Values estimated by a neural network for possibly hypothetical materials.

ML-DFT (r2SCAN) gives the (11-24) surface of LiHf4As3 (P-31m) a γ_surf of 1.26 J/m^2.
ML-r2SCAN+rVV10 gives Np2S3 (Pnma) a G of 41.1 GPa.